Approximate values from a learned model for materials that may not exist.

Formula	Space group	Functional	Result
ScGa2Sn3F21	No. 216	ML-r²SCAN+U	me* (DOS) 0.7 m0
Ba4Ag2Hg2F17	No. 2	ML-r2SCAN	hydrostatic pressure coefficient of the energy gap -13 meV/GPa